Machine-learning estimates, not calculations

## zircon-type HfSiO4, Y on Si's site next to Zr on Si's site
ML-predicted HSE06 results
remark: shallow levels aren't counted
energy of the +2/+1 transition above the valence band top: 0.18 eV

## ZnSe [F-43m], Hf migration by the interstitial mechanism, zinc-blende, charge 0
estimated r2SCAN results
migration enthalpy: 1.32 eV

## diamond (C), Sn on C's site next to Zn on C's site
estimated HSE06 results
binding energy (positive if they attract) (Sn_C(0) + Zn_C(-1) → Sn_C–Zn_C(-1)): 1.07 eV

## tetragonal SrTiO3, Ag_Sr-Sc_Ti complex
surrogate HSE06 results
remark: shallow levels aren't counted
E(0/-1) − E_VBM: 0.55 eV